| formula | symmetry | case | functional | result |
|---|---|---|---|---|
| AgBi$_2$RuO$_6$ | R3, rhombohedral | at 300 K | ML-r2SCAN | isotopically pure lattice thermal conductivity 1.22 W/(m K) |
| elpasolite Cs$_2$KFeF$_6$ | - | at 300 K | ML-r2SCAN+U | isotopically pure lattice thermal conductivity 1.20 W/(m K) |
| Na$_6$Ge$_2$S$_7$ | C2/c, monoclinic | at 300 K | ML-r2SCAN | isotopically pure lattice thermal conductivity 0.59 W/(m K) |
| In$_2$BAsS$_3$ | P1, triclinic | temperature: 300 | ML-r2SCAN+rVV10 | mean lattice thermal conductivity with one isotope of each element at 300 K by the Boltzmann equation in r2SCAN 5.2 W/(m K) |